These calculated values have been blurred a little, so none is exact

With approximate HSE06, we obtain for a single Y vacancy and the Zr-on-Y substitution on neighbouring sites in bixbyite Y2O3 (remark: the host may rearrange around Zr_Y–v_Y(+1)) a binding energy of the +1 complex of 0.4 eV. Calculations on O on N's site next to a vacancy of N in orthorhombic Si2N2O with approximate HSE06 (remark: v_N(0) can rearrange into a lower defect; v_N can rearrange into a lower defect) yield a binding energy at E_F = mid-gap of 1.85 eV. Calculations on the O_S-V_Mo complex in bulk 2H-MoS2 with approximate HSE06 yield a binding energy of the pair in charge state -2 of 0.7 eV. With approximate HSE06, we obtain for B on the Mg site paired with a Na atom occupying a Mg site in MgO (space group Fm-3m) a binding energy (positive if they attract) (B_Mg(0) + Na_Mg(-1) → B_Mg–Na_Mg(-1)) of 0.22 eV. Calculations on Y occupying one Ca site and Na substituting for Ca side by side in fluorite CaF2 with approximate HSE06 yield a binding energy (positive if they attract) (Na_Ca(-1) + Y_Ca(+1) → Na_Ca–Y_Ca(0)) of 0.11 eV. With approximate HSE06, we obtain for Mg on Si's site next to P on Si's site in 4H-SiC a binding energy (positive if they attract) (between neutral defects) of 2.51 eV. With approximate HSE06, we obtain for a nearest-neighbor pair of a missing O atom and Zr on the Ga site in beta-Ga2O3 (remark: Zr_Ga–v_O(+3) has rearranged away from the named sites) a binding energy (positive if they attract) (Zr_Ga(+1) + v_O(+2) → Zr_Ga–v_O(+3)) of -0.93 eV. Calculations on the first-neighbour pair formed by As on the Ga sublattice and Mg occupying one Ga site in ZB GaAs with approximate HSE06 yield a stabilization energy of the pair in As_Ga(+1) + Mg_Ga(-1) → As_Ga–Mg_Ga(0) of -0.15 eV. Calculations on the Sc_Hf-H_i pair in HfZrO4 (space group Pc) (an ordered alloy) with approximate HSE06 yield a binding energy, neutral complex from neutral partners of 4.98 eV. Calculations on Cu on Zn's site next to F on O's site in wurtzite ZnO with approximate HSE06 yield a neutral-state association energy of 0.72 eV. Calculations on the nearest-neighbour pair of one Sc atom in place of a host Ga atom and one B atom in place of a host Ga atom in wurtzite GaN with approximate HSE06 yield a binding energy (Fermi level at the conduction band's bottom) of 0.34 eV. Calculations on the 1NN complex of one Se atom in place of a host Si atom with Au on the Si sublattice in diamond cubic Si (space group Fd-3m) with approximate HSE06 yield an energy lowering upon pairing, Au_Si(0) + Se_Si(+1) → Au_Si–Se_Si(+1) of 1.56 eV. Calculations on germanium on the zirconium site next to a vacancy on the oxygen site in monoclinic ZrO2 with approximate HSE06 yield a pair binding energy at total charge -2 of 1.12 eV. Calculations on Si on N's site next to interstitial H in beta-Si3N4 with approximate HSE06 yield a binding energy of the complex formed via Si_N(-1) + H_i(-1) → Si_N–H_i(-2) of 0.38 eV. Calculations on a single As atom replacing C and a single As atom replacing C on neighbouring sites in cubic diamond (C) with approximate HSE06 (remark: As_C–As_C(-1) has rearranged away from the named sites; the host may rearrange around As_C–As_C(-1); As_C–As_C(-1) may not be converged) yield a binding energy (positive if they attract) (As_C(0) + As_C(0) + e⁻ → As_C–As_C(-1)) of 1.84 eV. Calculations on Al on B's site next to a vacancy of B in h-BN with approximate HSE06 (remark: Al_B–v_B(0) has rearranged away from the named sites; v_B can rearrange into a lower defect) yield a neutral binding energy of 3.01 eV.